Predictions of a model fitted to DFT for materials that may not exist (not calculations)

* orthorhombic IrSb(001) surface (Pnma, No. 62): ML-DFT-r2SCAN adsorption energy of Cl by r2SCAN -0.69 eV
* trigonal Hf₂Mg₆CuPd₂Pt₁₃ (P3̄1c, No. 163): ML-DFT-r2SCAN predicted band gap 0.00 eV
* Si₀.₇La₀.₃O₁.₈₅/4H-SiC gate stack: ML-r2SCAN with hybrid band edges (remark: a learned potential made the glass; this method failed a lab check) electron barrier 2.34 eV
* cubic CdSe(100) with a rhombohedral TlSbTe₂(0001) overlayer: ML-r2SCAN+rVV10 (remark: this method failed a lab check) work of separation 0.44 J/m²